Estimates, from a fitted model

Does anyone have the ML-estimated a-axis length of Ni1 Sb2 Tm2 [P6<sub>3</sub>mc] handy?
It's 3.555 angstroms. Does anyone have the ML-estimated a-axis length of CdTlBr$_3$O$_6$ [No. 146] handy?
It's 10.01 angstroms. Does anyone have the ML-estimated a-axis length of K$_{0.95}$Ni$_{1.86}$Se$_{1.75}$Li$_{0.25}$ [No. 139] handy?
It's 3.411 angstroms.